Calculated results with some random noise added

c-Si, B on Si's site next to Zn on Si's site by approximate HSE06 -> binding energy (attraction positive) for B_Si(-1) + Zn_Si(-1) → B_Si–Zn_Si(-2) 0.13 eV
4H-SiC (P63mc), vacancy on the Si site paired with an O_i interstitial by approximate HSE06 (remark: v_Si–O_i can rearrange into a lower defect; v_Si can rearrange into a lower defect) -> association energy for v_Si(-1) + O_i(0) → v_Si–O_i(-1) 2.79 eV
zircon-type HfSiO4, vacancy on the O site paired with the Si vacancy by approximate HSE06 (remark: the host may rearrange around v_O–v_Si(-4); v_O–v_Si(-4) may not be converged; v_O–v_Si can rearrange into a lower defect; some electrons of v_O(-3) may be the host's own; v_Si(-4) may not be converged; v_Si can rearrange into a lower defect) -> binding energy with the Fermi level at the conduction band's bottom -2.37 eV
α-Al2O3, V_Al vacancy beside a Zn_Al substitution by approximate HSE06 (remark: Zn_Al–v_Al(+1) can rearrange into a lower defect; Zn_Al–v_Al can rearrange into a lower defect; the host may rearrange around v_Al(+1); v_Al can rearrange into a lower defect) -> binding energy (positive if they attract) (Zn_Al(0) + v_Al(+1) → Zn_Al–v_Al(+1)) 0.67 eV
anatase TiO2 (I41/amd), H at an interstitial site in the first coordination shell of Y on the Ti sublattice by approximate HSE06 -> binding energy (positive if they attract) (Y_Ti(-1) + H_i(+1) → Y_Ti–H_i(0)) 0.32 eV
wurtzite GaN (P63mc), P at a site normally held by N paired with an empty Ga lattice site at nearest-neighbour distance by approximate HSE06 (remark: P_N–v_Ga can rearrange into a lower defect) -> reaction energy gain for P_N(0) + v_Ga(-2) → P_N–v_Ga(-2) 1.76 eV
zinc-blende InP, complex of substitutional Mg on the In sublattice and Sn substituting for In by approximate HSE06 -> binding energy (positive if they attract) (Fermi level at the conduction band's bottom) -0.02 eV
zircon, ZrSiO4, nearest-neighbour pair of La on the Zr sublattice and the Y-on-Zr substitution by approximate HSE06 -> binding energy with pair and constituents neutral 0.54 eV
β-Ga2O3, Al_Ga-Be_Ga complex by approximate HSE06 -> binding energy (positive if they attract) (Al_Ga(0) + Be_Ga(0) → Al_Ga–Be_Ga(0)) -0.44 eV
cubic BN, Mg on the B site paired with a vacancy on the N site by approximate HSE06 (remark: v_N can rearrange into a lower defect) -> pair binding energy for a Fermi level at the conduction band's bottom 2.62 eV
rhombohedral LaAlO3, Mg on Al's site next to Sr on La's site by approximate HSE06 -> binding energy of the complex formed via Mg_Al(-1) + Sr_La(-1) → Mg_Al–Sr_La(-2) -0.47 eV
2H-WS2 (P63/mmc), Mo on W's site next to O on S's site by approximate HSE06 -> Fermi-level-dependent binding energy at the conduction band's bottom -0.54 eV
hexagonal La2O3, complex of F on the O site and an extra, interstitial O atom by approximate HSE06 (remark: the host may rearrange around F_O–O_i(0); a level of F_O(0) may be missing) -> charge-neutral pair binding energy 2.4 eV
Hf0.5Zr0.5O2 in hafnia's polar orthorhombic form, with Hf and Zr in alternate (001) planes, substitutional fluorine on the oxygen sublattice beside a fluorine atom occupying an oxygen site by approximate HSE06 -> complex binding energy for total charge +2 0.02 eV
periclase (MgO), nearest-neighbor pair of a Na_Mg substitution and a Na_Mg substitution by approximate HSE06 -> pair binding energy for a Fermi level at the valence band's top 0.65 eV
Si2N2O (Cmc21), B on Si's site next to N on O's site by approximate HSE06 -> binding energy (attraction positive) for B_Si(+1) + N_O(+1) → B_Si–N_O(+2) 1.57 eV
ferroelectric orthorhombic HfO2, Si atom occupying a Hf site beside a Si atom occupying a Hf site by approximate HSE06 -> pair binding energy for a Fermi level at the conduction band's bottom -0.22 eV
monoclinic ZrO2 (P21/c), La on Zr's site next to Ti on Zr's site by approximate HSE06 (remark: the host may rearrange around La_Zr–Ti_Zr(+1)) -> energy lowering upon pairing, La_Zr(0) + Ti_Zr(+1) → La_Zr–Ti_Zr(+1) 0.54 eV
wurtzite AlN (P63mc), nearest-neighbour pair of substitutional Ca on the Al site and Ca on the Al sublattice by approximate HSE06 -> binding energy (positive if they attract) (Fermi level at mid-gap) -0.61 eV
zinc-blende GaAs, 1NN complex of a single Te atom replacing As with the Cu-on-Ga substitution by approximate HSE06 -> binding energy (positive if they attract) (between neutral defects) 1.86 eV
diamond-cubic Ge (Fd-3m), complex of substitutional indium on the germanium sublattice and substitutional tin on the germanium sublattice by approximate HSE06 -> binding energy when E_F lies at the valence band's top -0.23 eV
cuprite Cu2O, nearest-neighbour pair of Mg occupying one Cu site and H at an interstitial site by approximate HSE06 (remark: the host may rearrange around Mg_Cu–H_i(0)) -> binding energy (positive if they attract) (between neutral defects) 2.34 eV
zinc-blende CdTe, complex of silver at a cadmium site and an extra, interstitial hydrogen atom by approximate HSE06 -> binding energy (positive if they attract) (between neutral defects) 1.9 eV
2H-WSe2 (P63/mmc), N_Se-Re_W complex by approximate HSE06 (remark: the donor level of Re_W is probably too deep) -> complex binding energy for total charge 0 -0.11 eV
C-type Y2O3, empty O lattice site directly beside the O monovacancy by approximate HSE06 -> fixed-charge binding energy (q = +1) 0.43 eV
In0.5Ga0.5As, with In and Ga in alternate (001) planes (the real alloy is mostly random), S at a site normally held by As adjacent to Te occupying one As site by approximate HSE06 -> pair binding energy for a Fermi level at the conduction band's bottom -0.57 eV
α-quartz SiO2, Ga_Si-Mg_Si complex by approximate HSE06 -> binding energy (positive if they attract) (Ga_Si(-1) + Mg_Si(-1) → Ga_Si–Mg_Si(-2)) -0.27 eV
cubic BAs (F-43m), empty B lattice site in the first coordination shell of the H interstitial by approximate HSE06 -> binding energy of the -1 complex 2.3 eV
c-In2O3, Si on In's site next to Si on In's site by approximate HSE06 -> reaction energy gain for Si_In(+1) + Si_In(+1) → Si_In–Si_In(+2) 0.16 eV
wurtzite ZnO (P63mc), Ga-on-Zn substitution and a vacancy on the Zn sublattice on neighbouring sites by approximate HSE06 -> complex binding energy, Ga_Zn(+1) + v_Zn(0) → Ga_Zn–v_Zn(+1) 0.28 eV
zinc-blende SiGe (F-43m), nearest-neighbor pair of an oxygen interstitial and a silicon vacancy, an ordered alloy by approximate HSE06 (remark: v_Si–O_i(-2) can rearrange into a lower defect) -> complex binding energy for total charge -2 1.25 eV